Formula, Symmetry, Functional, Remark, Predicted band gap E_g [eV]
Zn3Cu2Br8, P-4, ML-hybrid DFT (HSE06), -, 3.1
Nb2LuDyO8, P4/mmm, ML-hybrid DFT (HSE06), 4f levels left out, 4.3
MnGaF5, C2/c, ML-hybrid DFT (HSE06), -, 4.9
VNb15Ca24S64, R3m, ML-hybrid DFT (HSE06), -, 2.0
Cs6Pb6Ti4Se2O21, P-31m, ML-DD-r2SCANH with spin-orbit coupling, -, 4.7
KLa2LuMg6S12, P-1, ML-hybrid DFT (HSE06), -, 2.6
C16H18Se2O, P-1, ML-hybrid DFT (HSE06), -, 3.3
Al2Sr9Ge4Te4, Pn-3m, ML-hybrid DFT (HSE06), -, 0.8